formula  symmetry  case  method  remark  result
Mo3Si on SiGe(110)  -  -  ML-r²SCAN  -  interface energy 1.42 J/m²
Fe2MoO6  P-421m  -  ML-r2SCAN+U  -  bulk modulus 177 GPa
Y2NiAu  Fm-3m  (111) surface  ML-r²SCAN  -  work function 2.95 eV
Ni3Fe on amorphous HfO2  -  -  ML-r²SCAN  a learned potential made the glass; this method failed a lab check  effective work function 4.27 eV
Pnnm RuAs2(101) on Pm-3m BaSnO3(100)  -  -  ML-r2SCAN+rVV10 with HSE06 band edges  -  valence offset (film less substrate) 2.43 eV
(0001)-oriented C1 Cs3 F1 O3 surface  R-3c  from the bulk band edges  ML-r²SCAN  -  ionization potential 3.82 eV
CaMoO2  R-3m  -  ML-r2SCAN+U  without LO-TO splitting  highest zone-center phonon frequency 529 cm⁻¹
Ga0.1875In0.8125As–In0.25Al0.6875Ga0.0625As heterointerface, (110) orientation, at the in-plane lattice constant of InAs  -  -  ML-HSE06 + SOC  this method failed a lab check  electron barrier from the first layer into the second 0.67 eV
Ge15 Mn1 Se48 Ti8  P1  -  ML-HSE  -  estimated band gap 0.56 eV
crystalline Zr3HfN4 gate on a-ZrO2  -  -  ML-r²SCAN  a learned potential made the glass; this method failed a lab check  effective work function 3.44 eV
(0001)-oriented Cs2 F12 Ga3 Na1 surface  R-3m  from the bulk band edges  ML-HSE  -  ionization potential 8.50 eV
Hf2SiSb4O12  C2/c  -  ML-r²SCAN  -  shear modulus 45.3 GPa
Au1 Hf3  Pm-3n  Au_Hf–Hf_Au double antisite, charge: 0  ML-r²SCAN  -  energy to exchange two nearby atoms 1.60 eV
(001)-oriented In1 Rh5 Zn4 surface  P4/mmm  -  ML-r²SCAN  -  work function 4.22 eV
(001)-oriented S3 Sc2 surface  P4/mmm  from the bulk band edges  ML-r2SCAN+rVV10  -  ionization potential 5.87 eV
Pd1 Ru6 V5  Immm  -  ML-r²SCAN  -  estimated band gap 0.00 eV
Ca3 F2 O5 Y2  I4/mmm  -  ML-HSE  -  estimated band gap 4.70 eV
glassy Si33.4Zr2.9O45.9N17.8  -  -  ML-r²SCAN  a learned potential made the glass  static dielectric constant 5.85
Pm-3m KNiF3(100) on F-43m InP(110)  -  -  ML-r2SCAN+rVV10  this method failed a lab check  work of separation 0.73 J/m²
HgGaO2  C2/m  (001) surface  ML-r²SCAN  -  surface energy 0.56 J/m²
Nb2 S4 Sc2 Ta1  Cm  -  ML-r2SCAN+D4  -  shear modulus 71 GPa
Ca5 N12 Nb15 S4  P2/c  -  ML-r²SCAN  -  bulk modulus 178 GPa
F40 In8 Mg7 Ni1  P-1  -  ML-HSE  -  estimated band gap 5.00 eV
Ag2 Ga1 In1 S4  I-4  indium-on-sulfur antisite  ML-r2SCAN+rVV10 with HSE06 band edges  further charges may be stable  transition level above valence band (0/-1) 1.70 eV